# Values estimated by a neural network for known or invented materials

With ML-r2SCAN+rVV10 with HSE06 band edges, we obtain for a Cmce gallium (100)/P4/nmm NaMgAs (001) stack (remark: this method failed a lab check) a barrier height Φ$_{Bn}$ of 1.01 eV.

Calculations on Pm-3n Cr3Si(110) on P-4m2 Si3Ge(112) [diamond structure (110)] with ML-r2SCAN+rVV10 with HSE06 band edges (remark: this method failed a lab check) yield a barrier height Φ$_{Bn}$ of 0.44 eV.

With ML-r2SCAN+rVV10 with HSE06 band edges, we obtain for a P4/mmm TiAlN$_2$ (001) [rock salt (100)]/Fm-3m lead fluoride (111) stack, lattice match 2 (remark: this method failed a lab check) a barrier height Φ$_{Bn}$ of 1.05 eV.

With ML-r2SCAN+rVV10 with HSE06 band edges, we obtain for an Im-3m cesium (100)/I4/mmm Ba$_2$ZnN$_2$ (001) stack (remark: this method failed a lab check) a barrier height Φ$_{Bn}$ of 0.25 eV.